{"compound": "RbAcZnTe4", "space_group": "P1", "method": "ML-r2SCAN+rVV10", "m*_DOS (electrons) [m0]": 1.4}
{"compound": "GaCoF₅", "space_group": "C2/c", "method": "ML-r2SCAN+U", "m*_DOS (electrons) [m0]": 3}